# Values estimated by a neural network for materials that may not exist (not calculations)

With ML-DFT-r2SCAN, we obtain for a neutral S monovacancy in P5S6 [C2/m] (S-rich) a net moment change of -0.01 μ_B.
With ML-r2SCAN+rVV10 with HSE06 band edges, we obtain for Ti5Si3(0001)/YPO4(110) (remark: this method failed a lab check) a p-type Schottky barrier of 5.66 eV.
Calculations on Ag4AuSn [Amm2] with ML-DFT-r2SCAN yield an ε_2^inter(1 eV) of 46.5.
Calculations on NiPdAg2 [P-3m1] with ML-DFT-r2SCAN yield a quasi-static Q_LSPR (−ε_1/ε_2) at 633 nm of 0.61.